Crystal; Symmetry; Case; Theory; Remark; Result
amorphous H27N28B23Si22 at 1.967 g/cm³; -; -; ML-r2SCAN meta-GGA; a learned potential made the glass; static dielectric constant 6.7
amorphous B₁₆Y₁₅.₂Zr₆Nb₂.₈O₄₈.₆N₁₁.₄; -; -; ML-r2SCAN+rVV10; a learned potential made the glass; density 4.4 g/cm³
interface of InP with GaSb₀.₉₃₇₅As₀.₀₆₂₅ on a (001) InP substrate; -; -; ML-HSE06 + SOC; this method failed a lab check; hole barrier from the first layer into the second -1.2 eV
CdCaF₄; I4₁/a; -; ML-r2SCAN meta-GGA; -; estimated band gap 5.3 eV
crystalline Tc₃Ta/ZrO₂; -; -; ML-r2SCAN meta-GGA; a learned potential made the glass; unrelaxed work of separation 3.0 J/m²
Cd₃Al₁₃; Amm2; -; ML-r2SCAN+D4; -; shear modulus 29 GPa
Ti5Zn2Sb; I4/mcm; -; ML-r2SCAN meta-GGA; -; estimated band gap 0.0 eV
Cr₃LiFr₂F₁₂; R-3m; -; ML-r2SCAN+U; -; formation energy -3.1 eV per atom
V₁₁Mn₂BaSi₆O₃₈; P-6m2; -; ML-HSE06, on the structure from r2SCAN+U; -; electronic permittivity 4.5
La2MgCrN; P3; -; ML-r2SCAN meta-GGA; -; estimated band gap 0.0 eV
HfPdSn (110) [F-43m]/RbLaS₂ (10-11) [R-3m]; -; -; ML-r2SCAN+rVV10; this method failed a lab check; work of separation 1.1 J/m²
Ag₃S₄; Fd-3m; Ag/S site exchange, charge: 0; ML-r2SCAN meta-GGA; -; energy to exchange two nearby atoms 1.4 eV